These calculated values have been blurred a little, so none is exact.

The hole barrier from the lower sheet into the upper obtained with approximate r2SCAN+rVV10 with HSE06 band edges for the 2D heterostructure MgCl₂/Bi₂Te₂S (remark: this method failed a lab check: barrier for holes) is 3.05 eV.
Here the hole barrier from the lower sheet into the upper for the 2D heterostructure YOI/MoSe₂ (remark: this method failed a lab check: barrier for holes) is given by approximate r2SCAN+rVV10 with HSE06 band edges as about 1.29 eV.
Approximate r2SCAN+rVV10 with HSE06 band edges predicts the hole barrier from the lower sheet into the upper for SnS on HfS2 (remark: this method failed a lab check: barrier for holes) to be about -1.12 eV.
Estimated hole barrier from the lower sheet into the upper for the 2D heterostructure MoSTe/WTeSe (remark: this method failed a lab check: barrier for holes) (approximate r2SCAN+rVV10 with HSE06 band edges): -0.70 eV.
For a system consisting of YOI on PbFI (remark: this method failed a lab check: barrier for holes), the approximate r2SCAN+rVV10 with HSE06 band edges hole barrier from the lower sheet into the upper is about -0.49 eV.
This section concerns the 2D heterostructure GaGeTe/InSe (remark: this method failed a lab check: barrier for holes), whose hole barrier from the lower sheet into the upper in approximate r2SCAN+rVV10 with HSE06 band edges is about -1.38 eV.
Approximate r2SCAN+rVV10 with HSE06 band edges hole barrier from the lower sheet into the upper for the 2D heterostructure GaS/ZrNI (remark: this method failed a lab check: barrier for holes): about 0.94 eV.
The table lists the approximate r2SCAN+rVV10 with HSE06 band edges hole barrier from the lower sheet into the upper for the 2D heterostructure PtTe₂/MoTe₂ (remark: this method failed a lab check: barrier for holes) as about -0.93 eV.
If approximate r2SCAN+rVV10 with HSE06 band edges is used for the 2D heterostructure MoSTe/MoSe₂ (remark: this method failed a lab check: barrier for holes), the resulting hole barrier from the lower sheet into the upper is about -0.9 eV.
For a system consisting of the 2D heterostructure HfSSe/InSe (remark: this method failed a lab check: barrier for holes), the approximate r2SCAN+rVV10 with HSE06 band edges hole barrier from the lower sheet into the upper is about -0.42 eV.
The table lists the approximate r2SCAN+rVV10 with HSE06 band edges hole barrier from the lower sheet into the upper for HfSSe on WSSe (remark: this method failed a lab check: barrier for holes) as about 0.48 eV.
For SnS on WSTe (remark: this method failed a lab check: barrier for holes), the hole barrier from the lower sheet into the upper expected from approximate r2SCAN+rVV10 with HSE06 band edges is about 0.9 eV.
The hole barrier from the lower sheet into the upper that approximate r2SCAN+rVV10 with HSE06 band edges assigns to the 2D heterostructure MoTeSe/HfS₂ (remark: this method failed a lab check: barrier for holes) is -0.9 eV.
As for the 2D heterostructure BiOCl/CdPSe₃ (remark: this method failed a lab check: barrier for holes), the hole barrier from the lower sheet into the upper with approximate r2SCAN+rVV10 with HSE06 band edges comes out at 2.00 eV.
At the approximate r2SCAN+rVV10 with HSE06 band edges level, the hole barrier from the lower sheet into the upper for the 2D heterostructure GaS/antimonene (remark: this method failed a lab check: barrier for holes) is about 2.2 eV.
